Estimates for ideal, clean interfaces

We ran ML-predicted r2SCAN+rVV10 on tetragonal MnGa(001) on rhombohedral Y₂C(0001) and found that its work of separation (WoS) is 2.69 J/m^2.